## Zr3Bi (No. 69), (100) facet
ML-r²SCAN results
E_vac − EF: 3.6 eV

## DyLuTl2O6 (No. 62), (100) facet
an ML model of the study of adsorption in HSE06 (starting from r2SCAN's structures) results
adsorption energy E_ads of Cl at the HSE06 level: 0.2 eV

## Fm-3m PbF2(110) on Fd-3m Si(100), fit 4
ML-r2SCAN+rVV10 results
remark: this method failed a lab check
W_sep: 1.2 J/m2

## β-Cs2SO4
ML-r²SCAN results
hole effective mass mh*: 13 m_0

## SrCeO3 (No. 221), point defect Sr_Ce, at the chemical potential limit most favorable to the defect
ML-r2SCAN with HSE06 band edges results
remark: further charges may be stable
defect formation energy at mid-gap: 1.3 eV

## amorphous hafnium lutetium oxide (Hf0.51Lu0.49O1.755)
ML-r2SCAN with HSE06's shift results
remark: a learned potential made the glass; this method failed a lab check
estimated Tauc-plot optical bandgap: 5.4 eV

## Li2MnS2 (No. 139)
ML-r2SCAN+rVV10 results
hole effective mass mh*: 1.7 m_0

## amorphous SiMgON (34.2 at.% Si, 1.4 at.% Mg, 53.4 at.% O and 10.9 at.% N)
ML-r2SCAN+rVV10 results
remark: a learned potential made the glass
volumetric mass density: 2.4 g/cm3